Estimated by a model fitted to DFT

Cmcm ZrSi(001) on F-43m InAs(110) was studied in ML-estimated r2SCAN+rVV10 (remark: this method failed a lab check: work of separation), where its interface separation energy equals 1.43 J/m².
P-4m2 AlGaAs2(112) [zincblende (110)] on Pmc21 AlGaN2(100) [wurtzite (11-20)] was studied in ML-estimated r2SCAN+rVV10, where its interface separation energy equals 1.28 J/m².
Within ML-estimated r2SCAN+rVV10, CuAl2(110) (I4/mcm) on HfB2(0001) (P6/mmm) is found to have an interface separation energy of 4.02 J/m².
Nb(110) (Im-3m) on CuS2(100) (Pa-3) was studied in ML-estimated r2SCAN+rVV10, where its interface separation energy equals 4.41 J/m².
VB(111) (Cmcm) on Mn5Ge3(10-10) (P63/mcm) was studied in ML-estimated r2SCAN+rVV10, where its interface separation energy equals 3.34 J/m².
Within ML-estimated r2SCAN+rVV10, Ir(001) on Na2O(110) (antifluorite structure) (remark: this method failed a lab check: a work of adhesion's change between two substrates) is found to have a work of interfacial separation per unit area of 1.72 J/m².
Ca(001) on SrO(110) (rock salt structure) was studied in ML-estimated r2SCAN+rVV10 (remark: this method failed a lab check: a work of adhesion's change between two substrates), where its work of interfacial separation per unit area equals 1.29 J/m².
Li(110) (Im-3m) on CsPbF3(100) (Pm-3m) was studied in ML-estimated r2SCAN+rVV10 (remark: this method failed a lab check: work of separation), where its interface separation energy equals 0.92 J/m².
Within ML-estimated r2SCAN+rVV10, PdCoO2(01-12) (R-3m) on Ti(0001) (P63/mmc) is found to have an interface separation energy of 5.13 J/m².
KNbO3(100) (Amm2) on BaHCl(001) (P4/nmm) was studied in ML-estimated r2SCAN+rVV10, where its interface separation energy equals 0.18 J/m².
VIr3(110) (Pm-3m) on Cr5B3(101) (I4/mcm) was studied in ML-estimated r2SCAN+rVV10, where its interface separation energy equals 5.59 J/m².
Co2Al9(001) (P21/c) on BaAg2(121) (Imma) was studied in ML-estimated r2SCAN+rVV10, where its interface separation energy equals 1.77 J/m².